Task: estimate the ML-r2SCAN result for CdHf7S12 (C2/m).
Answer: B_0 61 GPa

Task: estimate the ML-r²SCAN+rVV10 result for a pair of Te_Li and Li_Te antisite defects in Li2Te2S5 (P2_1/c) (charge: 0).
Answer: energy required to interchange two atoms on nearby lattice sites 1.4 eV

Q: What does ML-r²SCAN and r²SCAN+rVV10 give for CdZnSe2 (P-4m2)?
A: The electronic contribution to the dielectric constant is 6.5.

Q: What does ML-r2SCAN give for the B–V exchange defect in BVO4 (I4_1/amd) (charge: 0)?
A: The energy required to interchange two atoms on nearby lattice sites is 2.7 eV.